| compound | symmetry | system | method | remark | result |
|---|---|---|---|---|---|
| orthorhombic HgMgTe2 | Pmc21 | missing Hg atom (VHg), in the growth that favours it most | ML-r2SCAN+rVV10 with HSE06 band edges | further charges may be stable | formation energy with Fermi level in mid gap 1.33 eV |
| GeSi2As3 | C2/m | N on As's site, in the growth that favours it most | ML-r2SCAN+rVV10 with HSE06 band edges | further charges may be stable | formation energy with Fermi level in mid gap 1.98 eV |
| orthorhombic S3SnSr | Pnma | Cu on the Sr site (CuSr), in the growth that favours it most | ML-r2SCAN with HSE06 band edges | further charges may be stable | formation energy with Fermi level in mid gap 1.20 eV |
| orthorhombic Se4SnY2 | Pnma | missing Sn atom (VSn), in the growth that favours it most | ML-r2SCAN with HSE06 band edges | further charges may be stable | formation energy with Fermi level in mid gap -0.02 eV |
| Ti2SnO6 | P-31m | Sb on Sn's site | an ML model of the study of a defect (r2SCAN, against HSE06's band edges) | further charges may be stable | defect's formation energy in mid-gap, under the growth that favours it -1.23 eV |
| rhombohedral GaSeSi | R-3m | Si-on-Ga antisite (SiGa), in the growth that favours it most | ML-r2SCAN+rVV10 with HSE06 band edges | further charges may be stable | formation energy with Fermi level in mid gap 0.98 eV |
| tetragonal BeGa2S4 | I-4 | missing S atom (VS), in the growth that favours it most | ML-r2SCAN with HSE06 band edges | further charges may be stable | formation energy with Fermi level in mid gap 1.77 eV |
| tetragonal AlGaP2 | P-4m2 | Si on the Ga site (SiGa), in the growth that favours it most | ML-r2SCAN with HSE06 band edges | further charges may be stable | formation energy with Fermi level in mid gap 0.01 eV |
| trigonal As2Bi4Se3 | P-3m1 | La on the Bi site (LaBi) | an ML model of the study of a defect (r2SCAN+rVV10, against HSE06's band edges) | further charges may be stable | defect's formation energy in mid-gap, under the growth that favours it 0.75 eV |
| monoclinic O2ScSeY | P21/m | Mg on the Y site (MgY), in the growth that favours it most | ML-r2SCAN with HSE06 band edges | further charges may be stable | formation energy with Fermi level in mid gap 0.59 eV |
| orthorhombic CdCu2Se4Si | Pmn21 | N on the Se site (NSe), in the growth that favours it most | ML-r2SCAN with HSE06 band edges | further charges may be stable | formation energy with Fermi level in mid gap 2.56 eV |
| monoclinic AmBaO8P2 | C2/c | F on the O site (FO), in the growth that favours it most | ML-r2SCAN with HSE06 band edges | further charges may be stable | formation energy with Fermi level in mid gap -0.08 eV |
| SrCuScSe3 | P21/m | Ti on Se's site, in the growth that favours it most | ML-r2SCAN with HSE06 band edges | further charges may be stable | formation energy with Fermi level in mid gap 3.91 eV |
| ZnSe | P63mc | Zn on Se's site, in the growth that favours it most | ML-r2SCAN with HSE06 band edges | further charges may be stable | formation energy with Fermi level in mid gap 2.61 eV |
| triclinic HO8RbV2Zn2 | P-1 | missing H atom (Va_H), in the growth that favours it most | ML-r2SCAN with HSE06 band edges | further charges may be stable | formation energy with Fermi level in mid gap 1.12 eV |
| orthorhombic diruthenium trisilicide | Pbcn | H interstitial (H_i), in the growth that favours it most | ML-r2SCAN with HSE06 band edges | further charges may be stable | formation energy with Fermi level in mid gap 1.28 eV |
| tetragonal Ag2MgSiTe4 | I-42m | F on the Te site (FTe) | an ML model of the study of a defect (r2SCAN+rVV10, against HSE06's band edges) | further charges may be stable | defect's formation energy in mid-gap, under the growth that favours it 2.16 eV |
| trigonal GeO8Si3 | P3221 | Cl interstitial (Cl_i) | an ML model of the study of a defect (r2SCAN, against HSE06's band edges) | further charges may be stable | defect's formation energy in mid-gap, under the growth that favours it 2.92 eV |
| monoclinic Ga6O14Sr5 | P21/c | Cu on the Sr site (CuSr), in the growth that favours it most | ML-r2SCAN with HSE06 band edges | further charges may be stable | formation energy with Fermi level in mid gap 1.25 eV |
| triclinic AlGa3O6 | P-1 | Cl on the O site (ClO), in the growth that favours it most | ML-r2SCAN with HSE06 band edges | further charges may be stable | formation energy with Fermi level in mid gap 0.81 eV |
| Li3BO3 | P21/c | La on Li's site, in the growth that favours it most | ML-r2SCAN with HSE06 band edges | further charges may be stable | formation energy with Fermi level in mid gap 2.43 eV |
| hexagonal BaO4Sn3 | P-62c | Ni interstitial (Ni_i) | an ML model of the study of a defect (r2SCAN, against HSE06's band edges) | further charges may be stable | defect's formation energy in mid-gap, under the growth that favours it 1.93 eV |
| monoclinic Ag2MgSe2SiTe2 | C2 | missing Ag atom (VAg), in the growth that favours it most | ML-r2SCAN+rVV10 with HSE06 band edges | further charges may be stable | formation energy with Fermi level in mid gap 0.01 eV |
| cubic potassium cesium antimonide | Fm-3m | Ge interstitial (Ge_i), in the growth that favours it most | ML-r2SCAN+rVV10 with HSE06 band edges | further charges may be stable | formation energy with Fermi level in mid gap 2.04 eV |